Note: every value here is a machine-learned estimate of the named method's result; none was calculated or measured. Some random noise has been added.

Property: best-site segregation energy; system: ScGa$_3$ on Ge(110) with the indium-on-Ge substitution at the interface (remark: an idealized interface); ML-r2SCAN meta-GGA value: -1.2 eV.
Density functional theory with ML-HSE06 hybrid DFT puts the pair stabilization energy (energy saved by combining two neutral defects into a neutral complex) for the nearest-neighbour configuration of tungsten at a site normally held by Mo and substitutional tellurium on the Se site in 1L MoSe$_2$ at 0.5 eV.
Next is a complex of substitutional Ti and substitutional S (Ti_Ge–S_Ge) in diamond-cubic germanium, where ML-HSE06 hybrid DFT puts the binding energy (positive if they attract) (between neutral defects) at 1.60 eV.
For the segregation energy (energy change on moving the dopant from inside the semiconductor to its most stable interface site) for chlorine at an interstitial site at the plane of contact between ScRh and Si(001) (remark: an idealized interface), the ML-r2SCAN meta-GGA value is -2.0 eV.
[ML-r2SCAN+rVV10] The relaxed separation work (lower of the values for leaving the impurity on the film or on the substrate) for Os(0001) on Ni$_2$Si(210) (Co2Si structure) with an amount of oxygen equivalent to 3/4 ML where the two meet (remark: this method has passed no lab check, and failed one on pairs that react) is 1.6 J/m².
Going by ML-r2SCAN meta-GGA, the segregation energy (minimum dopant energy over interface sites minus its energy within the semiconductor) for an interstitial zinc atom at the interface of LaGe on Si(111) (remark: an idealized interface) should be -2.31 eV.
When an overlayer of Sn(100) on Hf-terminated SrHfO$_3$(101) (orthorhombic perovskite structure) with 1.5 atoms of oxygen per square nanometre at the buried interface (remark: this method failed a lab check: a work of adhesion's change between two substrates) is treated with ML-r2SCAN+rVV10, the relaxed interfacial work of separation is about 0.98 J/m².
Here the binding energy Eb (energy released on pairing) for neutral pair from neutral constituents for the fluorine–zirconium complex (F_{Ge}–Zrᵢ) in zinc-blende Si₀.₅Ge₀.₅ (ordered alloy phase) is given by ML-HSE06 hybrid DFT as 2.8 eV.
